Task: estimate the ML-r2SCAN with hybrid band edges result for the interface between a-SnGeO3 and Si (remark: a learned potential made the glass; this method failed a lab check).
Answer: electron tunneling barrier -0.49 eV

Q: What does ML-r2SCAN with hybrid band edges give for amorphous B2Ca2O5 on Ge (remark: a learned potential made the glass; this method failed a lab check)?
A: The electron tunneling barrier is 3.41 eV.

Q: What does ML-r2SCAN with hybrid band edges give for the interface between a-SiO1.22N0.52 and Ge (remark: a learned potential made the glass; this method failed a lab check)?
A: The electron tunneling barrier is 3.77 eV.

Q: What does ML-r2SCAN with hybrid band edges give for the interface between a-Ge0.6Ga0.4O1.8 and MoS2 monolayer (remark: a learned potential made the glass; this method failed a lab check)?
A: The electron tunneling barrier is 0.32 eV.

Q: What does ML-r2SCAN with hybrid band edges give for the interface between a-Ti0.9Ta0.1O2.05 and Si3Ge (remark: a learned potential made the glass; this method failed a lab check)?
A: The electron tunneling barrier is 0.32 eV.

Task: estimate the ML-r2SCAN with hybrid band edges result for amorphous Mg0.5Si0.5O1.09N0.27 on monolayer MoS2 (remark: a learned potential made the glass; this method failed a lab check).
Answer: electron tunneling barrier 2.80 eV

Q: What does ML-r2SCAN with hybrid band edges give for the interface between a-Si0.6Ge0.4O2 and 4H-SiC (remark: a learned potential made the glass; this method failed a lab check)?
A: The electron tunneling barrier is 1.66 eV.

Task: estimate the ML-r2SCAN with hybrid band edges result for the interface between a-Ta0.9Tb0.1O2.4 and GaN (remark: a learned potential made the glass; this method failed a lab check; 4f levels left out).
Answer: electron tunneling barrier 1.34 eV

Task: estimate the ML-r2SCAN with hybrid band edges result for the interface between a-Ho0.8Al0.2O1.5 and Ge (remark: a learned potential made the glass; this method failed a lab check; 4f levels left out).
Answer: electron tunneling barrier 2.68 eV

Q: What does ML-r2SCAN with hybrid band edges give for amorphous Sn0.9Si0.1O1.22N0.52 on GaN (remark: a learned potential made the glass; this method failed a lab check)?
A: The electron tunneling barrier is -0.55 eV.

Task: estimate the ML-r2SCAN with hybrid band edges result for the interface between a-Hf0.6Ho0.4O1.1N0.47 and GaN (remark: a learned potential made the glass; this method failed a lab check; 4f levels left out).
Answer: electron tunneling barrier 1.16 eV

Q: What does ML-r2SCAN with hybrid band edges give for the interface between a-Zr0.8Ge0.2O2 and GaN (remark: a learned potential made the glass; this method failed a lab check)?
A: The electron tunneling barrier is 1.51 eV.

Q: What does ML-r2SCAN with hybrid band edges give for the interface between a-Al0.8Ca0.2O1.4 and GaN (remark: a learned potential made the glass; this method failed a lab check)?
A: The electron tunneling barrier is 2.36 eV.

Q: What does ML-r2SCAN with hybrid band edges give for amorphous Si0.6Ti0.4O1.71N0.19 on 4H-SiC (remark: a learned potential made the glass; this method failed a lab check)?
A: The electron tunneling barrier is 0.75 eV.

Task: estimate the ML-r2SCAN with hybrid band edges result for the interface between a-Si0.7Hf0.3O1.22N0.52 and GaN (remark: a learned potential made the glass; this method failed a lab check).
Answer: electron tunneling barrier 2.65 eV

Q: What does ML-r2SCAN with hybrid band edges give for the interface between a-P0.6Zr0.4O1.7 and GaN (remark: a learned potential made the glass; this method failed a lab check)?
A: The electron tunneling barrier is 3.13 eV.

Q: What does ML-r2SCAN with hybrid band edges give for the interface between a-Si0.7Nb0.3O1.84N0.2 and SiGe3 (remark: a learned potential made the glass; this method failed a lab check)?
A: The electron tunneling barrier is 1.68 eV.

Q: What does ML-r2SCAN with hybrid band edges give for the interface between a-Si0.8Al0.2N1.27 and GaN (remark: a learned potential made the glass; this method failed a lab check)?
A: The electron tunneling barrier is 1.87 eV.

Q: What does ML-r2SCAN with hybrid band edges give for the interface between a-Ho0.8Zr0.2O1.6 and WSe2 monolayer (remark: a learned potential made the glass; this method failed a lab check; 4f levels left out)?
A: The electron tunneling barrier is 2.53 eV.

Q: What does ML-r2SCAN with hybrid band edges give for the interface between a-Al0.5B0.5O0.33N0.78 and Si3Ge (remark: a learned potential made the glass; this method failed a lab check)?
A: The electron tunneling barrier is 2.01 eV.

Task: estimate the ML-r2SCAN with hybrid band edges result for the interface between a-Nb0.8Si0.2O1.75As0.44 and 4H-SiC (remark: a learned potential made the glass; this method failed a lab check).
Answer: electron tunneling barrier -0.03 eV

Q: What does ML-r2SCAN with hybrid band edges give for the interface between a-Er0.7Zn0.3O1.35 and Si (remark: a learned potential made the glass; this method failed a lab check; 4f levels left out)?
A: The electron tunneling barrier is 0.99 eV.

Task: estimate the ML-r2SCAN with hybrid band edges result for the interface between a-Ti0.7La0.3O1.85 and InAs (remark: a learned potential made the glass; this method failed a lab check).
Answer: electron tunneling barrier 2.44 eV

Q: What does ML-r2SCAN with hybrid band edges give for amorphous Ga0.8Ti0.2O1.6 on GaN (remark: a learned potential made the glass; this method failed a lab check)?
A: The electron tunneling barrier is 0.94 eV.